1. Y4AuTe3 (Pm-3m): ML-r²SCAN plasma frequency 3.11 eV